Learned estimates of DFT results:

CaBi2SiO6 (C2/c)
functional: ML-DFT (r2SCAN)
hole effective mass m_h*: 3.1 m_0

Mo–Co–Nb amorphous alloy (59 at.% Mo, 30 at.% Co and 11 at.% Nb)
functional: ML-DFT (r2SCAN)
remark: a learned potential made the glass
dens.: 9.6 g/cc

SrBOF3 (P2_1/c)
functional: ML-DFT (r2SCAN)
modulus of elasticity in shear: 36 GPa

Tc3Ge2As (Pnma), (101)-oriented surface
functional: ML-r2SCAN+rVV10
γ_surf: 1.7 J/m2

Sr24Ca7RhO32 (Pm)
functional: ML-hybrid DFT (HSE06)
estimated bandgap energy: 2.6 eV

bilayer TaTe4I
functional: ML-r2SCAN+rVV10
remark: this method failed a lab check
work of adhesion (W_ad): 0.29 J/m2

H12C2SeSN4O2 (P4_2/mmc)
functional: ML-r2SCAN+rVV10
estimated bandgap energy: 3.2 eV

film of TiRu(110) on KErS2(0001), fit 4
functional: ML-r2SCAN+rVV10 with HSE06 band edges
remark: this method failed a lab check; 4f levels left out
n-type barrier height: 2.9 eV

a-BaBPOx (Ba:B:P = 51:30:19)
functional: ML-r2SCAN+rVV10
remark: a learned potential made the glass
modulus of elasticity in tension: 41 GPa

IrSiS (P2_1/c), F substituting for S
functional: ML-r2SCAN with HSE06 band edges
remark: further charges may be stable
(0/−) charge transition level above the VBM: 1.5 eV

SrCuZn3 (Cmcm)
functional: ML-DFT (r2SCAN)
ω_p: 5.0 eV

interface between ScIn3 and 4H-SiC(000-1)
functional: ML-r2SCAN with HSE06 band edges
remark: this method failed a lab check
n-type barrier height: 1.7 eV

AgMg(110)/LiF(110) interface
functional: ML-r2SCAN+rVV10
remark: this method failed a lab check
separation work: 0.6 J/m2

a-TaGeOx (Ta:Ge = 73:27)
functional: ML-r2SCAN+rVV10
remark: a learned potential made the glass
E_form: -2.7 eV per atom

Ag2InGaS4 (I-4)
functional: ML-r2SCAN and r2SCAN+rVV10
ε_∞: 6.4

VMnGa5 (P4/mbm), Ga vacancy (v_Ga) diffusion, path: the easiest
functional: ML-r2SCAN on a learned potential's paths
diffusion barrier: 0.5 eV

ZnAl14P16 (I-42m), 300 K
functional: ML-r2SCAN+rVV10
isotopically pure lattice thermal conductivity: 35 W/m·K

Co2V2O5(SeO3)2 (P2_1/m)
functional: ML-r2SCAN+U and HSE06
ε(0): 10

β-(Al0.25Ga0.75)2O3/β-Al0.5In0.25Ga1.25O3 heterojunction, strained to β-AlGaO3 (−201)
functional: an ML model of a dielectric-dependent hybrid + spin-orbit coupling
remark: this method failed a lab check
VBM of the first layer relative to the second layer: -0.2 eV

DyVC2 (R-3m), (10-14)-oriented surface
functional: ML-DFT (r2SCAN)
work function Φ: 3.6 eV

Rb2NbGaFe2O11 (P-1), (11-1)-oriented surface
functional: ML-DFT (r2SCAN)
γ_surf: 0.4 J/m2

Ge3As2 (R-3m)
functional: ML-DFT (r2SCAN)
bulk resistivity at room temperature: 26 μΩ·cm

lanthanum in aluminum at 550 K
functional: ML-DFT (r2SCAN)
ΔG_seg (bulk → GB): -1.8 eV

amorphous As25Si6Te62Se7
functional: ML-r2SCAN with HSE06's shift
remark: a learned potential made the glass; this method failed a lab check
estimated band gap energy by the Tauc method: 0.7 eV